ZrO2/Pb3Pt interface; ML-r2SCAN meta-GGA (remark: a learned potential made the glass); work of separation W_sep without relaxation: 0.23 J/m²
RaSr7Be8O16 (Cmce); ML-HSEsol; predicted bandgap: 5.61 eV